According to ML-r²SCAN, amorphous HfSiO4 with an Ir3Ru overlayer (remark: a learned potential made the glass; this method failed a lab check) has an effective metal work function of 4.97 eV.
According to ML-r²SCAN, amorphous HfO2 with a Sc3W overlayer (remark: a learned potential made the glass; this method failed a lab check) has an effective metal work function of 3.34 eV.
According to ML-HSE06 + spin-orbit coupling, the junction between In0.5625Al0.4375As0.75Sb0.25 and AlSb on a (001) GaSb substrate (remark: this method failed a lab check) has a conduction band offset E_c(AlSb) − E_c(In0.5625Al0.4375As0.75Sb0.25) of 0.81 eV.
At the ML-r²SCAN level, amorphous Al2O3 with an Ag3Zr overlayer (remark: a learned potential made the glass) shows a W_sep (unrelaxed) of 0.94 J/m2.